Fe(110) on Ba$_{2}$ZnO$_{3}$(001)
functional: ML-r2SCAN+rVV10 with HSE06 band edges
remark: this method failed a lab check
electron Schottky barrier: 1.3 eV